Machine-learning estimates, not calculations

Compound; Functional; Remark; Result
YB2 (11-20) (P6/mmm) covered by TaSe3 (001) (P21/m); surrogate r2SCAN+rVV10; -; separation work 1.63 J/m^2
interface between TiN (001) and LiGaO2 (010) (β-NaFeO2 type); surrogate r2SCAN+rVV10; this method failed a lab check: a work of adhesion's change between two substrates; ideal work of separation (W_sep) 1.32 J/m^2
ZrO2 (101) (P42/nmc) covered by Tc (0001) (P63/mmc); surrogate r2SCAN+rVV10; this method failed a lab check: work of separation; separation work 1.88 J/m^2
RbO (011) (Immm) covered by Pa (110) (I4/mmm); surrogate r2SCAN+rVV10; this method failed a lab check: work of separation; separation work 1.22 J/m^2
MoB2 (10-14) (R-3m) covered by LuPd (100) (Pm-3m); surrogate r2SCAN+rVV10; -; separation work 3.4 J/m^2
Ca3SiO (110) (Pnma) covered by Al (111) (Fm-3m); surrogate r2SCAN+rVV10; this method failed a lab check: work of separation; separation work 1.2 J/m^2
TmAu (100) (Pm-3m) covered by YGe3 (010) (Cmcm); surrogate r2SCAN+rVV10; -; separation work 3.16 J/m^2
ScAl3N4 (010) (Cm) [wurtzite (11-20)] covered by PtSi (011) (Pnma); surrogate r2SCAN+rVV10; this method failed a lab check: work of separation; separation work 2.25 J/m^2
InGaP2 (100) (P-4m2) [zincblende (110)] covered by TaN (11-20) (P-6m2); surrogate r2SCAN+rVV10; this method failed a lab check: work of separation; separation work 1.8 J/m^2
Fe (110) (Im-3m) covered by Ru7B3 (11-20) (P63mc); surrogate r2SCAN+rVV10; -; separation work 4.94 J/m^2
B (01-12) (R-3m) covered by ZrO2 (001) (P42/nmc); surrogate r2SCAN+rVV10; -; separation work 3.1 J/m^2
Hf5Al3N (0001) (P63/mcm) covered by ZrTe5 (010) (Cmcm); surrogate r2SCAN+rVV10; -; separation work 1.68 J/m^2
CaPdF6 (10-11) (R-3) covered by TiSi2 (010) (Cmcm); surrogate r2SCAN+rVV10; this method failed a lab check: work of separation; separation work 4.21 J/m^2
I23 Bi12GeO20(100) on Fm-3m SrO(100); surrogate r2SCAN+rVV10; -; separation work 0.84 J/m^2
interface between In (101) and GeO2 (101) (rutile structure); surrogate r2SCAN+rVV10; this method failed a lab check: a work of adhesion's change between two substrates; ideal work of separation (W_sep) 1.26 J/m^2
V3Ge (100) (Pm-3n) covered by HoTe (100) (Fm-3m); surrogate r2SCAN+rVV10; -; separation work 1.88 J/m^2